## Na6Ti2O7 [Iba2], (111) surface, from the bulk band edges
ML-hybrid DFT (HSE06) results
IP: 4.99 eV

## Bi3Tc on amorphous ZrO2
ML-DFT (r2SCAN) results
remark: a learned potential made the glass
unrelaxed work of separation: 0.16 J m⁻²

## IrSn/amorphous SiO$_{2}$
ML-DFT (r2SCAN) results
remark: a learned potential made the glass
unrelaxed work of separation: 0.09 J m⁻²

## α-Bi$_{4}$(P$_{2}$Se$_{6}$)$_{3}$
ML-r2SCAN+rVV10 results
estimated electronic band gap: 1.68 eV

## bilayer Pt5P2S4
ML-r2SCAN+rVV10 results
remark: this method failed a lab check
work of separation: 0.481 J m⁻²

## La2Si2Al [C2/c], neutral Si vacancy, Si-rich
ML-DFT (r2SCAN) results
energy of formation: 1.83 eV

## amorphous Zr63As37 oxide
ML-r2SCAN+rVV10 results
remark: a learned potential made the glass
ΔE$_{f}$: -2.90 eV per atom

## ZrHgCd [Pnma], (010) surface plane
ML-DFT (PBEsol) results
γ$_{surf}$: 1.09 J m⁻²

## Sr$_{2}$Nb$_{2}$O$_{7}$ [P$\bar{3}$m1]
ML-DFT (r2SCAN) results
r2SCAN-calculated ε$_{inf}$: 3.80

## Ca$_{3}$Ga$_{2}$N$_{4}$ [Pnna]
ML-DFT (r2SCAN) results
direction-averaged phonon thermal conductivity of the isotopically pure crystal at room temperature from the Boltzmann transport equation with r2SCAN: 3.4 W/mK

## Ni$_{2}$Si on a GaN(10$\bar{1}$0) substrate
ML-DFT (r2SCAN) results
interfacial energy: 1.81 J m⁻²

## VCuZn [P4/nmm], (001) surface plane
ML-DFT (PBEsol) results
vacuum work function: 4.21 eV

## HfIrGa [P$\bar{6}$2m]
ML-DFT (r2SCAN) results
plasma frequency: 3.34 eV

## Pm$\bar{3}$m K$_{3}$OI(100) on a P6$_{3}$/mmc MoSe$_{2}$(0001) substrate
ML-r2SCAN+rVV10 results
remark: this method failed a lab check
work of separation: 0.43 J m⁻²

## Ge$_{0.47}$N$_{0.46}$Si$_{0.07}$ glass (ρ = 1.833 g/cm³)
ML-r2SCAN+rVV10 results
remark: a learned potential made the glass
Young's modulus: 86 GPa

## Ta$_{0.63}$Y$_{0.34}$Hf$_{0.03}$O$_{2.15}$ glass
ML-r2SCAN+rVV10 results
remark: a learned potential made the glass
ΔE$_{f}$: -3.34 eV per atom

## ScSb on an InP(110) substrate
ML-r2SCAN with HSE06 band edges results
remark: this method failed a lab check
electron Schottky barrier: 0.23 eV

## AuIn$_{2}$(111)/ML SnS$_{2}$ junction
ML-r2SCAN+rVV10 results
unrelaxed work of separation W$_{sep}$: 0.64 J m⁻²

## Ca$_{2}$GaSbN$_{4}$ [P2$_{1}$]
ML-r2SCAN+rVV10 results
shear modulus: 46.6 GPa

## silicon boron zirconium oxynitride glass (B/(Si+B+Zr) = 0.13, Zr/(Si+B+Zr) = 0.1, N/(N+O) = 0.06)
ML-DFT (r2SCAN) results
remark: a learned potential made the glass
static dielectric constant ε$_{0}$: 4.73

## SrLaMgFeO6 [R3]
ML-DFT (r2SCAN) results
static dielectric constant ε$_{0}$: 26.4

## YbNbFeSi [Amm2], (311) surface
ML-DFT (r2SCAN) results
γ$_{surf}$: 1.61 J m⁻²

## CsTeSe [P2$_{1}$/m], nitrogen dopant on a tellurium site
ML-r2SCAN with HSE06 band edges results
remark: further charges may be stable
(−1/0) charge transition level above the VBM: 0.85 eV

## NbC on AlN(000-1)
ML-r2SCAN with HSE06 band edges results
remark: this method failed a lab check
electron Schottky barrier: 3.00 eV

## Ni$_{3}$Si [P4/mbm]
ML-DFT (r2SCAN) results
incompressibility: 234 GPa

## Sr$_{0.5}$Pb$_{0.5}$Hf$_{0.5}$Ge$_{0.5}$O$_{3}$/NaSbO$_{3}$ heterojunction grown on KTa$_{0.75}$Sb$_{0.25}$O$_{3}$(001)
an ML model of a dielectric-dependent hybrid + spin-orbit coupling results
remark: this method failed a lab check
E$_{c}$(NaSbO$_{3}$) - E$_{c}$(Sr$_{0.5}$Pb$_{0.5}$Hf$_{0.5}$Ge$_{0.5}$O$_{3}$): -2.75 eV

## Ta$_{0.59}$Ti$_{0.21}$Nb$_{0.2}$O$_{2.4}$ glass
ML-r2SCAN with HSE06's shift results
remark: a learned potential made the glass; this method failed a lab check
estimated Tauc gap: 4.31 eV

## amorphous Sb53Al47 oxynitride with 27% N
ML-DFT (r2SCAN) results
remark: a learned potential made the glass
formation energy E$_{f}$: -1.84 eV per atom

## FeTcBr$_{6}$ [R$\bar{3}$]
ML-r2SCAN+U results
remark: without LO-TO splitting
highest Γ-point phonon frequency: 253 cm^-1

## GdHO [Pnma]
ML-r2SCANh results
ε$_{∞}$: 4.62

## Hf$_{2}$Ta$_{2}$NbSi$_{3}$Ge [Pmmm], (112) surface plane
ML-DFT (r2SCAN) results
vacuum work function: 4.28 eV

## Ag$_{2}$InGaS$_{4}$ [I$\bar{4}$], zirconium dopant on a gallium site
ML-hybrid DFT (HSE06) results
remark: further charges may be stable
(0/+1) charge transition level above the VBM: 1.78 eV